Approximate values: calculated results with some random noise added.

Method: approximate DFT-HSE06; property: dopant energy at the interface relative to that in bulk In0.5Al0.5P; structure: B replacing Al, Ga or In at the interface of In0.5Al0.5P grown on (001) In0.5Ga0.5P (1.55×10¹⁴/cm²); value: about -0.06 eV.
The approximate DFT-r2SCAN number for the dopant energy at the interface relative to that in bulk Si0.75Ge0.25 of C in place of Ge or Si at the interface of Si on Si0.75Ge0.25(001) (0.41×10¹⁴ per cm²) (remark: the alloy is an ordered stand-in) is about 0.0 eV.
If approximate DFT-HSE06 is used for Cd incorporated on the In sublattice neighboring a P-on-In antisite defect in zinc-blende indium(III) phosphide (F-43m), the resulting acceptor ionization energy (0/-) is about 1.38 eV.
Estimated ideal work of separation (W_sep) for Co2FeSi(110) grown on SrTiO3(110) (remark: this method failed a lab check: work of separation) (approximate r2SCAN+rVV10): about 1.95 J/m2.
Property: metastable trap level E_t − E_v (+/0); system: N incorporated on the O sublattice neighboring a Mg vacancy in periclase (magnesia) (remark: N_O–v_Mg can rearrange into a lower defect); approximate DFT-r2SCAN value: 1.3 eV.
According to approximate DFT-r2SCAN, the activation barrier for 3D migration (upper bound) for Sn hopping between interstitial positions in germania (P4_2/mnm, rutile, +4 charge state) equals 2.86 eV.
Note that the approximate PBE0 trap level E_t − E_v (2+/0) for an interstitial N atom neighboring an interstitial N atom in monoclinic hafnia is 2.6 eV.
Question: For diffusion of As-site S via As vacancies in boron arsenide (F-43m, zinc-blende, neutral) (remark: In r2SCAN the search met a form with two or more host atoms on other elements' sites, 4.0 eV under the path's top; The program warned of excitonic_instability at the lowest form or on the highest hop, so an electronic state may not be the lowest; At the highest saddle the closed shell isn't the lowest electronic state), what is the migration barrier for 3D diffusion in approximate DFT-r2SCAN? Answer: about 6.07 eV.
Based on approximate DFT-HSE06, the metastable trap depth E_c − E_t (0/-) for an interstitial H atom in zinc-blende ZnSe (F-43m) is estimated at 0.8 eV.
For the InAs1−xPx (x = 0.25)/CdS1−xSex (x = 0.875) interface grown on GaSb(110), we find the approximate HSE06 with spin–orbit coupling barrier height for holes going from InAs0.75P0.25 to CdS0.125Se0.875 to be 0.68 eV.
Approximate r2SCAN+rVV10 with HSE06 band edges predicts the barrier height for electrons going from AlInP2 to Cu3NbSe4 for a Cu3NbSe4(110)/AlInP2(112) [zincblende (110)] heterostructure to be about 0.11 eV.
